# Neural-network predictions for real and hypothetical materials

Formula  Symmetry  Theory  Volume-normalized absorption cross section of a small nanosphere in water (700–1350 nm) [μm²/μm³]
YPt<sub>2</sub>Ga  P6<sub>3</sub>/mmc, No. 194  ML-DFT (r2SCAN)  5.27
PaOsAl<sub>2</sub>  I4mm, No. 107  ML-DFT (r2SCAN)  3.66
CaTi<sub>8</sub>Sn<sub>3</sub>Pt<sub>8</sub>  P4/mbm, No. 127  ML-DFT (r2SCAN)  4.02
Sc<sub>3</sub>GaSb  P2<sub>1</sub>/m, No. 11  ML-DFT (r2SCAN)  5.61
Y4Au3Ge  Pmm2  ML-DFT (r2SCAN)  6.18
Ba3Pt7Ag2  P2/m  ML-DFT (r2SCAN)  3.95
Y<sub>17</sub>Al<sub>12</sub>  P-1, No. 2  ML-DFT (r2SCAN)  4.99
Mg3Zn6CuAgPd7  Pmm2  ML-DFT (r2SCAN)  3.38
Ba<sub>3</sub>In<sub>4</sub>Ga<sub>2</sub>  C2/m, No. 12  ML-DFT (r2SCAN)  5.80
Ce<sub>7</sub>Sc<sub>2</sub>Ga<sub>3</sub>Pd<sub>3</sub>  R-3, No. 148  ML-DFT (r2SCAN)  4.61
CaZn2GaSi  I-4m2  ML-DFT (r2SCAN)  5.46
Nb<sub>6</sub>CuSn  Cmmm, No. 65  ML-DFT (r2SCAN)  3.67
Ca<sub>2</sub>Pd<sub>5</sub>Mg<sub>2</sub>In  I-4m2, No. 119  ML-DFT (r2SCAN)  4.75
Zn<sub>2</sub>Rh<sub>4</sub>Pd<sub>2</sub>B  I4/mmm, No. 139  ML-DFT (r2SCAN)  3.78
CsRh<sub>2</sub>Ge<sub>2</sub>  I4/mmm, No. 139  ML-DFT (r2SCAN)  6.44
SrPd<sub>2</sub>Al<sub>5</sub>  I4/mmm, No. 139  ML-DFT (r2SCAN)  4.86